# A fitted model's guesses for known or invented materials (not first-principles results)

[ML-r2SCAN+rVV10] Si–Ge–La–O glass (20.8 at.% Si, 11.1 at.% Ge, 1.7 at.% La and 66.4 at.% O) (remark: a learned potential made the glass): mass density = 2.93 g cm⁻³
[ML-r2SCAN+rVV10] amorphous Ge68Ti19Si13 oxide (remark: a learned potential made the glass): mass density = 3.42 g cm⁻³
[ML-r2SCAN+rVV10] Hf–La–Te–O glass (19.1 at.% Hf, 8 at.% La, 7.6 at.% Te and 65.3 at.% O) (remark: a learned potential made the glass): mass density = 7.51 g cm⁻³
[ML-r²SCAN] amorphous Pt65Ta17B18 (remark: a learned potential made the glass): mass density = 15.35 g cm⁻³
[ML-r2SCAN+rVV10] In–Sn–Zn–O glass (31.7 at.% In, 4.8 at.% Sn, 3.2 at.% Zn and 60.3 at.% O) (remark: a learned potential made the glass): mass density = 6.80 g cm⁻³
[ML-r2SCAN+rVV10] amorphous Ge10Sb77Bi10Se3 (remark: a learned potential made the glass): mass density = 6.21 g cm⁻³
[ML-r2SCAN+rVV10] GaGeSe glass (atomic ratio Ga:Ge:Se = 23:54:23) (remark: a learned potential made the glass): mass density = 5.11 g cm⁻³
[ML-r2SCAN+rVV10] Al–Si–La–Hf–O–N glass (28.9 at.% Al, 4.8 at.% Si, 5.2 at.% La, 4.3 at.% Hf, 31.8 at.% O and 25 at.% N) (remark: a learned potential made the glass): mass density = 4.46 g cm⁻³
[ML-r2SCAN+rVV10] GeSiTeSe glass (atomic ratio Ge:Si:Te:Se = 30:4:26:40) (remark: a learned potential made the glass): mass density = 4.62 g cm⁻³
[ML-r2SCAN+rVV10] amorphous As56Ge25S19 (remark: a learned potential made the glass): mass density = 4.40 g cm⁻³
[ML-r2SCAN+rVV10] In–Ga–Zn–O glass (18.3 at.% In, 15 at.% Ga, 8.3 at.% Zn and 58.3 at.% O) (remark: a learned potential made the glass): mass density = 6.10 g cm⁻³
[ML-r2SCAN+rVV10] Zr–Si–Ti–O glass (22 at.% Zr, 10.3 at.% Si, 1 at.% Ti and 66.7 at.% O) (remark: a learned potential made the glass): mass density = 4.42 g cm⁻³